Estimates, from a fitted model

# ML-estimated highest phonon frequency [cm⁻¹]
CsAsSeC | 1405
Gd2 O5 W1 | 745
I10 Pt1 V6 | 274
Ce1 K3 O3 (space group #176) | 451
Si1 Sn2 Zn2 | 262
As3 Hg4 Na1 | 206
Co2CrS5 (space group C2/m) | 437
As$_{0.2}$Sb$_{1.8}$O$_{3}$ | 775
cesium hexafluorotantalate (CsTaF$_{6}$) | 689
Au2 C1 La1 Rh2 | 550
Bi5 O12 Sm3 | 637
Eu$_{0.86}$VBi$_{0.14}$O$_{4}$ | 894
SrIr$_{0.8}$Rh$_{0.2}$O$_{3}$ | 683
Mn2 O9 Pb2 S1 | 1054
Ni5Bi4 | 223
Rb2LiMn(CN)6 | 2124
O4 Sr1 Zn3 | 626
Br1 Ho1 Te1 | 181
Nd2 O4 Zn1 (space group #139) | 578
Fe4Au2O9 (space group Pbca) | 718
S9 Sr3 Ta2 Zn1 | 437
As2 In3 Sb1 | 215
Cs1 K1 Mo1 O10 Zr3 | 930
Ir2 La2 O7 | 647